rubidium lithium lead sulfide RbLiPbS2 (C2/m) | ML-r2SCAN+rVV10 | valence-band density-of-states effective mass: 5.6 m_e
Sc2FeWO6 (P21/c) | ML-r2SCAN+U | valence-band density-of-states effective mass: 7.2 m_e
Cs-Pb-Sn compound Cs4Pb8Sn (I4mm) | ML-r2SCAN+rVV10 | valence-band density-of-states effective mass: 1.44 m_e
C12H13ClBr2OSe (P-1) | ML-r2SCAN+rVV10 | valence-band density-of-states effective mass: 7.3 m_e
U2Si3P2O17 (R-3) | ML-r2SCAN+rVV10 | valence-band density-of-states effective mass: 11.5 m_e
Ag2Zn2Rb2Te3S (P-1) | ML-r2SCAN+rVV10 | valence-band density-of-states effective mass: 1.44 m_e
Tl3AtBr2 (Immm) | ML-r2SCAN+rVV10 | valence-band density-of-states effective mass: 0.67 m_e
Li7Rb2Se2N4O6F13 (P21/m) | ML-r2SCAN+rVV10 | valence-band density-of-states effective mass: 14.2 m_e
Cd4SnSe6 (Cc) | ML-r2SCAN+rVV10 | valence-band density-of-states effective mass: 1.41 m_e
SnRb2I4F2 (C2/m) | ML-r2SCAN+rVV10 | valence-band density-of-states effective mass: 2.07 m_e
indium aluminum vanadium oxide InAlV2O8 (P-3m1) | ML-r2SCAN | valence-band density-of-states effective mass: 3.80 m_e
Mn3GaCo3NiO16 (P-1) | ML-r2SCAN+U | valence-band density-of-states effective mass: 6.6 m_e
ZnSiB2O6 (R-3) | ML-r2SCAN | valence-band density-of-states effective mass: 5.4 m_e
Ge15H24N2O4 (P1) | ML-r2SCAN+rVV10 | valence-band density-of-states effective mass: 4.1 m_e
barium palladium sulfide BaPdS3 (Amm2) | ML-r2SCAN+rVV10 | valence-band density-of-states effective mass: 1.97 m_e
KNa2S3H3 (P21/m) | ML-r2SCAN+rVV10 | valence-band density-of-states effective mass: 3.9 m_e
calcium copper nitride CaCuN (P42/mmc) | ML-r2SCAN+rVV10 | valence-band density-of-states effective mass: 2.18 m_e
UGeC3N4 (Pm-3m) | ML-r2SCAN | valence-band density-of-states effective mass: 4.5 m_e
silver nickel niobium sulfide AgNi2NbS6 (Pna21) | ML-r2SCAN+U | valence-band density-of-states effective mass: 3.04 m_e
Fr2SbH (Pnma) | ML-r2SCAN+rVV10 | valence-band density-of-states effective mass: 3.58 m_e
Cs2SeI4Cl2 (C2/m) | ML-r2SCAN+rVV10 | valence-band density-of-states effective mass: 2.18 m_e
Si16H17NO5 (P21) | ML-r2SCAN+rVV10 | valence-band density-of-states effective mass: 5.0 m_e
VIn2Cl2F2 (C2/m) | ML-r2SCAN | valence-band density-of-states effective mass: 11.7 m_e
MgZn2(AsO4)2 (P21/c) | ML-r2SCAN | valence-band density-of-states effective mass: 8.2 m_e